Estimated by a model fitted to DFT

Compound; Space group; System; Functional; Remark; Result
wurtzite AlN; P63mc; C on N's site next to interstitial Cr; ML-predicted HSE06; -; binding energy of the complex ((C_N–Crᵢ)× from C_N′ + Crᵢ•, positive means attraction) 1.29 eV
monoclinic ZrO2; P21/c; Mg on Zr's site next to interstitial Li; ML-predicted HSE06; -; binding energy of the complex ((Mg_Zr–Liᵢ)• from Mg_Zr× + Liᵢ•, positive means attraction) 0.53 eV
bixbyite In2O3; Ia-3; Na on In's site next to Sr on In's site; ML-predicted HSE06; -; binding energy of the complex ((Na_In–Sr_In)′′′ from Na_In′′ + Sr_In′, positive means attraction) -0.74 eV
rhombohedral lanthanum aluminum oxide; -; N substituting for O neighboring W substituting for La (NO–WLa); ML-predicted HSE06; shallow levels aren't counted; ε(6+/4+) − Ev 0.89 eV
bulk 2H-tungsten diselenide; -; Cd interstitial migration, charge state +2; ML-r2SCAN; -; migration barrier 0.86 eV
HZO (HfZrO₄); Pc; Al substituting for Zr neighboring B substituting for Zr (AlZr–BZr), an ordered alloy; ML-HSE06; shallow levels aren't counted; ε(2-/4-) − Ev 5.43 eV
HfO2; Pca21; Lu on Hf's site next to S on O's site; ML-HSE06; shallow levels aren't counted; ε(5+/3+) − Ev 1.15 eV
beta-Ga2O3; C2/m; interstitial Cu next to interstitial Ga; ML-predicted HSE06; shallow levels aren't counted; ε(4+/2+) − Ev 2.71 eV